compound  functional  remark  n-type SBH [eV]
tetragonal Hf₃Si₂ (100)/perovskite GdScO₃ (100) stack  ML-r²SCAN+rVV10 with HSE06 band edges  this method failed a lab check; 4f levels left out  1.96
orthorhombic NiSi (111)/cubic BaZrO₃ (110) stack, lattice match 2  ML-r²SCAN+rVV10 with HSE06 band edges  this method failed a lab check  0.82
rhombohedral Pt₂Te₃ (0001)/tetragonal ZrO₂ (001) stack, lattice match 4  ML-r²SCAN+rVV10 with HSE06 band edges  this method failed a lab check  1.62
R-3m B13C2(01-12) on Pm-3m LaAlO3(110)  ML-r²SCAN+rVV10 with HSE06 band edges  this method failed a lab check  0.81
hexagonal Zn (0001)/orthorhombic Si₂N₂O (010) stack  ML-r²SCAN+rVV10 with HSE06 band edges  this method failed a lab check  4.18
tetragonal TiSb₂ (110)/rock-salt NaI (100) stack, lattice match 2  ML-r²SCAN+rVV10 with HSE06 band edges  this method failed a lab check  2.37
P-3m1 SiTe2(0001) on P6322 BaAl2O4(0001)  ML-r²SCAN+rVV10 with HSE06 band edges  this method failed a lab check  3.79
fcc Au (100)/trigonal SrMg₂Sb₂ (0001) stack  ML-r²SCAN+rVV10 with HSE06 band edges  this method failed a lab check  0.71
fcc Al (110)/rhombohedral LaCuO₂ (011̄2) stack  ML-r²SCAN+rVV10 with HSE06 band edges  this method failed a lab check  1.01
P42/mnm RuO2(110) on P213 FeSi(100)  ML-r²SCAN+rVV10 with HSE06 band edges  this method failed a lab check  0.85
C15 ZrW₂ (100)/orthorhombic BaTiO₃ (100) stack  ML-r²SCAN+rVV10 with HSE06 band edges  this method failed a lab check  0.31
hexagonal PtSn (101̄1)/cubic Rb₂TeCl₆ (111) stack  ML-r²SCAN+rVV10 with HSE06 band edges  this method failed a lab check  0.68